formula & space group & case & theory & remark & result \\
\hline
AgMgInSe3 & C2221 & - & ML-r2SCAN+rVV10 & - & G 14 GPa \\
Ru$_7$Si$_3$ & C2/m, #12 & - & ML-r2SCAN & - & G 138 GPa \\
In$_3$Zn$_2$(107) slab & I4/mmm, #139 & - & ML-r2SCAN & - & specific surface energy 0.5 J/m^2 \\
Pnnm FeSe2(010) on P31c Ge3N4(10-10) & - & - & ML-r2SCAN+rVV10 with HSE06 band edges & - & VBO (FeSe$_2$ − Ge$_3$N$_4$) 0.8 eV \\
a-Ta$_{0.72}$H$_{0.28}$ (2.207 g/cm3) & - & - & ML-r2SCAN+rVV10 & a learned potential made the glass & energy of formation 0.1 eV atom⁻¹ \\
Ag$_3$S$_4$Ta & P$\bar{4}$3m, #215 & vanadium dopant on a tantalum site & ML-DD-RSH-CAM & further charges may be stable & (0/−1) charge transition level above the VBM 1.8 eV \\
Ca$_2$CuH$_5$ & Ama2, #40 & - & ML-r2SCAN+rVV10 & - & hole effective mass 0.9 m_e \\
amorphous silicon lanthanum oxynitride (La/(Si+La) = 0.2, N/(N+O) = 0.35) & - & - & ML-r2SCAN with HSE06's shift & a learned potential made the glass; this method failed a lab check & estimated band gap energy by the Tauc method 5.0 eV \\
strontium monoaluminate(110) slab & Pnma, #62 & - & ML-r2SCAN & - & specific surface energy 1.2 J/m^2 \\
Cu$_4$Fe$_6$Nb$_2$Si$_{10}$U$_3$ & I4/mmm, #139 & - & ML-r2SCAN & - & estimated energy band gap 0.0 eV \\
indium phosphide (001) contacted by NbIr & - & - & ML-r2SCAN with HSE06 band edges & this method failed a lab check & n-type Schottky barrier height 0.3 eV \\
Au$_5$S$_3$Sr & C2/m, #12 & - & ML-r2SCAN & - & formation enthalpy -0.5 eV atom⁻¹ \\
thallium bismuth sulfide (01$\bar{1}$2)/lanthanum copper oxyselenide (102) & - & - & ML-r2SCAN+rVV10 with HSE06 band edges & - & VBO (TlBiS$_2$ − LaCuOSe) -0.3 eV \\
amorphous C29Si35H36 at 2.175 g/cm³ & - & - & ML-r2SCAN+rVV10 & a learned potential made the glass & tensile modulus 132 GPa \\
Mg$_2$NiSi & P4/mmm, #123 & - & ML-r2SCAN & - & formation enthalpy -0.1 eV atom⁻¹ \\
Al$_{0.5625}$Ga$_{0.4375}$As$_{0.75}$P$_{0.25}$/Si$_{0.375}$Ge$_{0.625}$, coherently strained to (001)-oriented Ge & - & - & ML-HSE06+SOC & this method failed a lab check & CBO (Si$_{0.375}$Ge$_{0.625}$ − Al$_{0.5625}$Ga$_{0.4375}$As$_{0.75}$P$_{0.25}$) -0.2 eV \\
P2TeSe6 & P1 & - & ML-r2SCAN+rVV10 & without LO-TO splitting & ω$_{max}$(Γ) 505 cm⁻¹ \\
BaCa$_2$Ho$_4$O$_{10}$Sr & P$\bar{4}$m2, #115 & - & ML-r2SCAN & without LO-TO splitting & ω$_{max}$(Γ) 628 cm⁻¹ \\
In2Si2O7 & C2/m & (100) surface & ML-r2SCAN & - & r²SCAN adsorption energy of CO -0.5 eV \\
La$_2$O$_4$TeTh & P4/mmm, #123 & - & ML-HSE06 & - & clamped-ion dielectric permittivity ε(∞) 5.5 \\
NaSbO3/PbZr0.75Hf0.25O3 on LaGa0.25Sc0.75O3(001) & - & - & an ML model of a dielectric-dependent hybrid+SOC & this method failed a lab check & CBO (PbZr$_{0.75}$Hf$_{0.25}$O$_3$ − NaSbO$_3$) 1.8 eV \\
Br in Ni at 600 K & - & - & ML-r2SCAN & - & ΔG$_{seg}$ (bulk → GB) -1.3 eV \\
amorphous Sb18Si6Se76 & - & - & ML-r2SCAN+D3 & a learned potential made the glass & ΔE$_f$ -0.1 eV atom⁻¹ \\
Br$_3$Cl$_3$ORb$_8$ & R$\bar{3}$m, #166 & - & ML-r2SCAN+rVV10 & - & m$_e$* 0.5 m_e \\
distrontium titanate & Pnma, #62 & vanadium dopant on a titanium site & ML-r2SCAN with HSE06 band edges & further charges may be stable & (+1/0) charge transition level above the VBM 3.9 eV \\
In0.625Ga0.375As/Al0.75Ga0.25Sb on InP(001) & - & - & ML-HSE06+SOC & this method failed a lab check & CBO (Al$_{0.75}$Ga$_{0.25}$Sb − In$_{0.625}$Ga$_{0.375}$As) 0.9 eV \\
GST124(0001)/barium molybdate (001) & - & - & ML-r2SCAN+rVV10 with HSE06 band edges & - & VBO (GeSb$_2$Te$_4$ − BaMoO$_4$) 3.4 eV \\
CuNiRu$_2$ & Cm, #8 & - & ML-r2SCAN & - & plasma frequency 5.0 eV \\
HgCdSeS & R3m & Pm on Hg's site & ML-r2SCAN+rVV10 with HSE06 band edges & further charges may be stable; 4f levels left out & (+1/0) charge transition level above the VBM 0.7 eV \\
Dy$_2$SeSn & R$\bar{3}$m, #166 & - & ML-r2SCAN & - & G 36 GPa \\
a-Al$_{0.44}$La$_{0.34}$Si$_{0.17}$Zr$_{0.05}$O$_{1.61}$ & - & - & ML-r2SCAN with HSE06's shift & a learned potential made the glass; this method failed a lab check & estimated band gap energy by the Tauc method 6.0 eV \\
In$_{0.5}$Ga$_{0.5}$Sb/GaAs$_{0.3125}$P$_{0.6875}$, coherently strained to (110)-oriented GaAs & - & - & ML-HSE06+SOC & this method failed a lab check & VBO (In$_{0.5}$Ga$_{0.5}$Sb − GaAs$_{0.3125}$P$_{0.6875}$) 1.5 eV \\